Estimates, from a fitted model

For each compound: ML-estimated band gap [eV]; ML-estimated Debye temperature [K]; ML-estimated formation enthalpy per atom [eV/atom]; ML-estimated thermal conductivity [W/(cm K)]; ML-estimated volume per atom [Å³ per atom]
RbBr0.06Cl0.94 8.02, 166, -2.24, 0.0211, 36.1
CuGa$_{0.3}$In$_{0.7}$Se$_2$ 1.15, 232, -0.53, 0.0324, 23.5
Ga$_{0.69}$Al$_{0.31}$N 4.06, 690, -1.02, 0.329, 11.15
ZnSe$_{0.73}$Te$_{0.27}$ 2.31, 261, -0.78, 0.063, 24.0
La$_3$InSe$_7$Cu 1.82, 221, -1.64, 0.0077, 26.1
Cl$_6$Tl$_2$W 1.81, 136, -1.13, 0.0096, 26.3
Pb0.77Fe0.23Se 0.52, 163, -0.45, 0.0067, 26.9
KTb$_9$(Cd$_2$Se$_9$)$_2$ 1.92, 194, -1.73, 0.0158, 28.1
La2Mn2S2O3 1.74, 311, -2.60, 0.0224, 16.83
CaNAu 1.06, 256, -0.61, 0.0461, 17.57
Ba1.5Sr0.5SiS4 3.86, 241, -1.90, 0.0087, 25.8
Rb$_2$AgIBr$_2$ 3.35, 123, -1.43, 0.00352, 37.2
Cd$_{0.59}$Mg$_{0.41}$Te 2.28, 166, -0.71, 0.0195, 33.1
FeSe$_{0.7}$N$_{0.3}$ 0.60, 262, -0.28, 0.055, 15.72
Y$_{0.2}$Sr$_{0.8}$B$_6$ 0.97, 804, -0.44, 0.150, 10.36
In$_4$Pb$_9$S$_{15}$ 1.03, 203, -0.56, 0.0093, 24.6